Machine-learning estimates, not calculations

## θ-Al2O3, P occupying one Al site directly beside S on the O sublattice
ML-predicted HSE06 results
remark: shallow levels aren't counted
0/-2 charge-state transition energy above the VBM: 5.7 eV